Approximate values: calculated results with some random noise added.

With approximate r²SCAN, the binding energy between a solute atom and a vacancy (positive if favourable) for diffusion of iridium-site indium via iridium vacancies in fcc Ir (Fm-3m) is about 0.40 eV.
Method: approximate HSE; property: energy barrier for migration along [0 1 0]; structure: Sb migration by the interstitial mechanism in Al2O3 (C2/m, θ-phase, charge +5); value: about 2.4 eV.
Property: binding energy Eb for neutral defects (energy cost of separating the pair); system: nitrogen replacing oxygen next to fluorine replacing oxygen (N_{O}–F_{O}) in rhombohedral LaAlO3; approximate HSE value: 3.9 eV.
Turning to crystalline Zr3TaN4 on amorphous ZrO2 with 7 O/nm² between them (remark: a learned potential made the glass), the approximate r²SCAN W_sep (unrelaxed) amounts to 5.4 J/m².
For a hydrogen interstitial next to sodium replacing copper (H_{i}–Na_{Cu}) in cuprite Cu2O, the binding energy Eb for neutral defects (energy cost of separating the pair) at the approximate HSE level of theory is 0.22 eV.
Evaluating the ΔE_seg (bulk reference) for In_Si in layer 1 of the a-Ti0.50(Si,Ge)0.50/Si0.5Ge0.5 contact (wide sample 9, site 2, coordination: 1 Ti, 1 Ge, 3 Si) with approximate HSE06 + SOC gives about -1.38 eV.
Within approximate HSE06 (VASP, unrelaxed, k points: 2), the ΔE_seg (bulk reference) for the Ge-site P impurity in the a-Ti0.50(Si,Ge)0.50 contact layer on Si0.5Ge0.5 (sample 6, site 6, coordination shell: 5 Ti, 2 Si) comes to about -1.1 eV.
Estimated activation barrier for 3D migration (upper bound) for gallium interstitial migration in ordered ferroelectric HfZrO4 (Pc, triply positive) (approximate r²SCAN): 3.56 eV.
The approximate r2SCAN+rVV10 with HSE06 band edges data give the VBO (MoSe2 − Mo0.5W0.5Te2) for 1L-MoxW1−xTe2 (x = 0.5)/1L-MoSe2 (remark: this method failed a lab check: barrier for holes) as -0.4 eV.
For Bi in place of Ge or Si at the interface of Ge on Si0.25Ge0.75(001) (1.59×10¹⁴ per cm²) (remark: the alloy is an ordered stand-in), the energy change on moving the impurity from bulk germanium to the interface expected from approximate r²SCAN is 0.0 eV.
In this work, the CBO (Bi2Te3 − InSe) for 1L-Bi2Te3/1L-InSe at the approximate r2SCAN+rVV10 with HSE06 band edges level is about -0.52 eV.
The approximate r2SCAN (VASP, on a learned potential's structure, grain ang: 13, mesh ang: 42, relaxed ang: 8) grain boundary segregation energy per defect for configuration 2 of the (110) twist grain boundary (Σ = 3) of Cu with S inserted in cavity 3 and the tight lattice site left vacant is about -0.9 eV.
With the approximate HSE functional, the E(0/-) - E_VBM for C on Ga's site next to C on Ga's site in wurtzite GaN (P63mc) works out to about 2.96 eV.
